# Predictions of a model fitted to DFT for possibly hypothetical materials (not calculations)

monoclinic ordered HfSe1.5S1.5 (Pm) by ML-r²SCAN and r²SCAN+rVV10 → static dielectric constant ε0 11
orthorhombic PrBTe3 (Pna21) by ML-r2SCAN → static dielectric constant ε0 16
matlockite-type SrIF by ML-r²SCAN and r²SCAN+rVV10 → static dielectric constant ε0 8
orthorhombic TaOCl3 (Pnma) by ML-r²SCAN and r²SCAN+rVV10 → static dielectric constant ε0 8
hexagonal gallium oxide GaO (P-6m2) by ML-r²SCAN and r²SCAN+rVV10 → static dielectric constant ε0 8
rhombohedral tin copper indium sulfide SnCuInS3 (R3m) by ML-HSEsol → static dielectric constant ε0 26
orthorhombic potassium copper aluminum fluoride KCuAlF6 (Pnma) by ML-r2SCAN → static dielectric constant ε0 7
CaScAsF2 (P63mc) by ML-r2SCAN → static dielectric constant ε0 19
tetragonal NdBi2O4Br (P4/mmm) by ML-r2SCAN → static dielectric constant ε0 28
triclinic Sr8Hf4TiGe3O24 (P1) by ML-r2SCAN → static dielectric constant ε0 32
trigonal calcium fluoride CaF2 (P3121) by ML-r2SCAN → static dielectric constant ε0 9
chalcopyrite MgSnSb2 by ML-r²SCAN and r²SCAN+rVV10 → static dielectric constant ε0 14
tetragonal YBi3(AsO4)4 (P-4) by ML-r2SCAN → static dielectric constant ε0 30
orthorhombic aluminum tin oxide Al2SnO4 (Ama2) by ML-r2SCAN → static dielectric constant ε0 11
tetragonal rubidium iron oxide Rb13Fe17O32 (I-4) by ML-r²SCAN+U and HSE06 → static dielectric constant ε0 10
orthorhombic HgGePb2Au2F15 (Pmn21) by ML-r²SCAN+rVV10 and HSE06 → static dielectric constant ε0 12
cubic ordered Hg0.125Zn0.875Te (F-43m) by ML-r²SCAN and r²SCAN+rVV10 → static dielectric constant ε0 11
triclinic Sr2WO4S (P-1) by ML-r2SCAN → static dielectric constant ε0 12
SrV2(Ti2O7)2 (P-1) by ML-r²SCAN+U and HSE06 → static dielectric constant ε0 30
monoclinic CsCrO3I (P21/c) by ML-r2SCAN → static dielectric constant ε0 5.9
monoclinic Cs8Au2I4BrF (P21/c) by ML-r²SCAN and r²SCAN+rVV10 → static dielectric constant ε0 6.3
cubic Ra2PbTeO6 (Fm-3m) by ML-r²SCANh → static dielectric constant ε0 31
rhombohedral SrBeAl(BO3)2F (R3) by ML-r2SCAN → static dielectric constant ε0 7
HgP (R-3m) by ML-r2SCAN → static dielectric constant ε0 19
monoclinic calcium tantalum oxide CaTa2O6 (C2/m) by ML-HSE06 → static dielectric constant ε0 13
orthorhombic strontium bismuth ruthenium oxide Sr2BiRuO6 (Cmce) by ML-r²SCAN and HSE06 → static dielectric constant ε0 44
tetragonal LiBrF4 (I-4) by ML-r2SCAN → static dielectric constant ε0 5.9
FrBa3Mg15As13 (C2) by ML-r²SCAN and r²SCAN+rVV10 → static dielectric constant ε0 18
orthorhombic cesium thallium chromium bromide Cs2TlCrBr6 (Ama2) by ML-r²SCAN+U+rVV10 and HSE06 → static dielectric constant ε0 8
tetragonal ThTa2IrI2O14 (I41/a) by ML-r2SCAN → static dielectric constant ε0 24
triclinic iron titanium oxide Fe2TiO5 (P1) by ML-r2SCAN → static dielectric constant ε0 25
triclinic Lu2ScB3O9 (P1) by ML-r2SCAN → static dielectric constant ε0 11